Crystal	Method	Remark	Work of interfacial separation per unit area [J m-2]
Sb(0001)–α-MoB-structured MoB(110) interface	ML-r2SCAN+rVV10	this method failed a lab check	1.25